Estimates for ideal, clean interfaces

Ca3SiO(110) grown on Al4C3(0001); ML-r2SCAN+rVV10; work of separation 1 J m-2
BiScO3(010) grown on orthorhombic CaSnO3(001); ML-r2SCAN+rVV10; work of separation 2.8 J m-2
P-62m TaN(10-11) on Pm-3m YAg(110); ML-r2SCAN+rVV10; work of separation 2.9 J m-2
Fm-3m Co(100) on Pm-3m ZrRh3(100); ML-r2SCAN+rVV10; work of separation 4.3 J m-2
Nb(100) grown on InGaO3(10-12); ML-r2SCAN+rVV10 (remark: this method failed a lab check: work of separation); work of separation 3.4 J m-2
Y2C(0001) grown on TmAu(111); ML-r2SCAN+rVV10; work of separation 2.2 J m-2
Ba2NF(10-14) grown on Ca3Ti2O7(100); ML-r2SCAN+rVV10; work of separation 1.3 J m-2
tetragonal BaTiO3(110) grown on AgAuF4(110); ML-r2SCAN+rVV10; work of separation 1.2 J m-2